Estimated by a model fitted to DFT

Crystal, Symmetry, Case, Theory, Remark, Result
alpha-Al2O3, R-3c, La in place of one Al atom next to a Cu_i interstitial, ML-estimated HSE06, -, energy gain upon La_Al(0) + Cu_i(+2) → La_Al–Cu_i(+2) 0.35 eV
beta-Ga2O3, C2/m, La-on-Ga substitution next to the Zn_Ga substitutional defect, surrogate HSE06, -, energy gain upon La_Ga(0) + Zn_Ga(0) → La_Ga–Zn_Ga(0) 0.33 eV
rhombohedral LaAlO3, R-3c, P on O's site next to interstitial Cr, ML-HSE06, -, binding energy (positive if they attract) (P_O(-1) + Cr_i(0) → P_O–Cr_i(-1)) 0.68 eV
4H-SiC, -, F_i interstitial beside Bi on the C site, ML-predicted HSE06, -, charge-neutral pair binding energy 3.88 eV
monoclinic ZrO2, -, W on the Zr site beside Ga at a Zr site, estimated HSE06, -, charge-conserving binding energy for Ga_Zr(-1) + W_Zr(+1) → Ga_Zr–W_Zr(0) 0.42 eV
C, Fd-3m, Al atom occupying a C site next to an Y_C substitution, ML-estimated HSE06, shallow levels aren't counted, transition level below conduction band (+2/+1) 5.09 eV
GaP, F-43m, "W on Ga moving with a neighbouring V_Ga [0], zinc-blende", ML-r2SCAN, -, rate-limiting migration barrier 2.36 eV
HfO2, Pca21, "interstitial Sc diffusion, polar orthorhombic, charge +3", ML-estimated r2SCAN, -, long-range migration barrier 2.56 eV
wurtzite GaN, -, C on N's site next to interstitial F, surrogate HSE06, shallow levels aren't counted, "+4/+2 level, VBM-referenced 0.36 eV"
zinc-blende CdTe, F-43m, Mo occupying one Cd site adjacent to I at a site normally held by Te, surrogate HSE06, -, energy released by the reaction I_Te(+1) + Mo_Cd(0) → I_Te–Mo_Cd(+1) 0.26 eV
zinc-blende GaAs, -, complex of substitutional N on the As sublattice and a Co_i interstitial, estimated HSE06, shallow levels aren't counted, thermodynamic charge transition level (+1/-1) from the valence band 1.31 eV
silicon, -, C-on-Si substitution immediately neighbouring Mg on the Si sublattice, ML-HSE06, -, fixed-charge binding energy for C_Si(0) + Mg_Si(-1) → C_Si–Mg_Si(-1) 1.03 eV
HfZrO4, Pc, "one Ta atom in place of a host Zr atom with a single Cu atom replacing Hf as its nearest neighbour, an ordered alloy", ML-estimated HSE06, -, binding energy for E_F pinned at mid-gap 0.67 eV
quartz-type GeO2, -, "complex of sodium substituting for germanium and an extra, interstitial iron atom", estimated HSE06, -, stabilization energy of the pair in Na_Ge(-2) + Fe_i(+1) → Na_Ge–Fe_i(-1) 3.34 eV
2H-MoS2, -, Br_S-Si_Mo pair, surrogate HSE06, -, neutral binding energy 1.73 eV
wurtzite ZnO, -, complex of C on the O site and In replacing a Zn atom, surrogate HSE06, -, binding energy evaluated at mid-gap 0.23 eV